Estimated by a model fitted to DFT

{"formula": "corundum aluminium oxide", "sg": "R-3c, rhombohedral", "case": "diffusion of interstitial nickel, +1 charge state", "xc": "ML-predicted DFT (r2SCAN)", "migration barrier [eV]": 2.08}
{"formula": "rhombohedral lithium metatantalate", "sg": "R3c, rhombohedral", "case": "diffusion of interstitial silicon, +4 charge state", "xc": "ML-estimated hybrid DFT (HSE06)", "migration barrier [eV]": 2.67}
{"formula": "zinc blende cadmium(II) telluride", "sg": "F-43m, cubic", "case": "tellurium-vacancy-assisted migration of tellurium-site selenium, neutral", "xc": "ML-estimated DFT (r2SCAN)", "migration barrier [eV]": 1.66}
{"formula": "fluorite-type calcium difluoride", "sg": "Fm-3m, cubic", "case": "fluorine-vacancy-assisted migration of fluorine-site sulfur, +2 charge state", "xc": "ML-DFT (r2SCAN)", "migration barrier [eV]": 1.68}
{"formula": "cuprite dicopper oxide", "sg": "Pn-3m, cubic", "case": "diffusion of interstitial platinum, +1 charge state", "xc": "ML-estimated DFT (r2SCAN)", "migration barrier [eV]": 0.83}
{"formula": "bulk 2H-molybdenum(IV) sulfide", "sg": "P63/mmc, hexagonal", "case": "diffusion of interstitial vanadium, +3 charge state", "xc": "surrogate DFT (r2SCAN)", "migration barrier [eV]": 1.31}
{"formula": "C", "sg": "Fd-3m", "case": "Co migration by the vacancy mechanism, diamond-cubic, on C's site, paired with a vacancy of C, charge +2", "xc": "ML-hybrid DFT (HSE06)", "migration barrier [eV]": 7.26}
{"formula": "zinc blende aluminium arsenide", "sg": "F-43m, cubic", "case": "diffusion of interstitial antimony, neutral", "xc": "surrogate hybrid DFT (HSE06)", "migration barrier [eV]": 1}